Crystal, Method, Remark, Result
oxygen in titanium at 600 K, ML-DFT (r2SCAN), -, grain boundary segregation free energy -0.09 eV
a-Ti0.47Ga0.29Si0.24O1.855, ML-r2SCAN+rVV10, a learned potential made the glass, material density 3.69 g/cm³